Q: What does ML-r²SCAN+rVV10 with HSE06 band edges give for the rock-salt TbAs(100)/orthorhombic BaTiO₃(010) interface (remark: this method failed a lab check; 4f levels left out)?
A: The electron barrier is 0.2 eV.

Task: estimate the ML-r²SCAN+U result for InGaMo2Br8 [Fddd].
Answer: formation energy -0.8 eV/atom

Q: What does ML-r²SCAN with HSE06 band edges give for NbB on O-terminated diamond(001) (remark: this method failed a lab check)?
A: The electron barrier is 3.5 eV.

Task: estimate the ML-r²SCAN+rVV10 result for the HfSiS/1L-PdS₂ junction.
Answer: unrelaxed work of separation 0.3 J/m²

Task: estimate the ML-r²SCAN result for the (100) surface of SrNb4O8 [Cm].
Answer: surface energy 1.0 J/m2

Task: estimate the ML-r²SCAN result for Ti2Mn3Nb6Ga [P-1].
Answer: plasma frequency 2.4 eV

Task: estimate the ML-r²SCAN with HSE06 band edges result for a Ca vacancy in monoclinic CaO₄Zn₃ [C2/m, #12] (in the growth limit that most favours this defect) (remark: further charges may be stable).
Answer: formation energy with Fermi level in mid gap 2.1 eV

Q: What does ML-r²SCAN with HSE06 band edges give for a ScIn₃ contact on O-terminated diamond(110) (remark: this method failed a lab check)?
A: The electron barrier is 3.7 eV.